Estimates, from a fitted model

# ML-estimated melting temperature [K]; ML-estimated Debye temperature [kelvins]
Ir0.9Fe0.1O2: 1694 419
hexagonal Ho₂Ga [#194]: 1505 234
CuAs₂Pt₃: 1163 214
Fe₃Hf: 1874 372
CaWO₃: 2023 470
Tl₂SeCl₆: 675 147
Ba6Al6Co3P13: 1621 347
Rb₃As₂Cl₉: 761 178
Mn₂Yb: 1282 260
SbAgO2: 944 208
K₀.₆Rb₀.₄Cl: 943 199
Bi₂S: 831 156
Mg₂InPN₄: 1881 613
CsPCO: 706 147
Sb₃Te₃As₂I₉: 567 128
CuAu5: 1231 182
TmFe₄Al₈: 1612 502
Gd₃SbF₁₄: 1062 298
Au₅Si₃: 953 203
Rb7TaAs4: 1002 134
Rb₂HfI₆: 990 108
Al₂NiBr₂Cl₆: 536 172
Ge2Se [Pnnm]: 856 239
triclinic H₂N₁₁Cl₁₁O [#2]: 266 171